Machine-learning estimates, not calculations

| crystal | functional | ideal work of separation (W_sep) [J/m²] |
|---|---|---|
| Y2C (0001)/PtSe2 (0001) interface | ML-estimated r2SCAN+rVV10 | 2.8 |
| Rh (100)/TaB (111) interface | ML-estimated r2SCAN+rVV10 | 5.8 |